ML-r²SCANh gives GaYTeO6 (space group No. 4) (remark: without LO-TO splitting) a top optical phonon of 776 cm⁻¹.
ML-DFT-r2SCAN gives Ir4Zr3C3O18 (space group No. 12) (remark: without LO-TO splitting) a top optical phonon of 1537 cm⁻¹.
ML-DFT-r2SCAN gives strontium calcium gallium oxide (SrCaGa4O8) (space group No. 68) (remark: without LO-TO splitting) a top optical phonon of 822 cm⁻¹.
ML-r²SCAN+U predicts that sodium cobalt aluminum chloride (Na5Co2AlCl12) (space group No. 14) (remark: without LO-TO splitting) has a top optical phonon of 391 cm⁻¹.